Predictions of a model fitted to DFT for real and hypothetical materials (not simulated directly):

At the ML-r²SCAN level, the Mg–Co antisite pair in Co$_{9}$Mg$_{2}$Y (space group No. 166) (charge: 0) shows an energy required to interchange two atoms on nearby lattice sites of 0.6 eV.

At the ML-r²SCAN+rVV10 with HSE06 band edges level, P-4m2 Ga2AsP(001) [zincblende (100)] on Pnma SnS(100) shows a valence band lineup (film measured from the substrate) of 0.4 eV.